Estimated by a model fitted to DFT

compound  functional  remark  interface separation energy [J m-2]
Mo₃Si(110)/InGaAs₂(100) [zincblende (110)]  ML-estimated r2SCAN+rVV10  this method failed a lab check: work of separation  3.3
MoP₂(010)/LuNbO₄(010)  ML-estimated r2SCAN+rVV10  this method failed a lab check: work of separation  0.3
body-centered cubic W(111)/BaAgP(0001)  ML-estimated r2SCAN+rVV10  this method failed a lab check: work of separation  1
Pt₂Ge₃(001)/Ni₂In₃(101̄0)  ML-estimated r2SCAN+rVV10  -  2.2
FePt(001)/WO₃(001)  ML-estimated r2SCAN+rVV10  this method failed a lab check: work of separation  1.5
F-43m BP(110) on F-43m ZnTe(110)  ML-estimated r2SCAN+rVV10  -  0.7
CuSbS₂(001)/RbN₃(100)  ML-estimated r2SCAN+rVV10  -  0.4
Pnma NiSi(001) on P63/mcm Ta5N6(10-10)  ML-estimated r2SCAN+rVV10  -  3.3
R-3m Bi2Te3(0001) on Pnma Bi2S3(100)  ML-estimated r2SCAN+rVV10  -  0.2
Pnma Ir2Si(001) on P4/nmm LaOCl(001)  ML-estimated r2SCAN+rVV10  this method failed a lab check: work of separation  0.5
Pnma SnS(100) on F-43m AlSb(111)B  ML-estimated r2SCAN+rVV10  -  0.6
Ccce AuSn4(010) on Fm-3m YPo(100)  ML-estimated r2SCAN+rVV10  -  1.3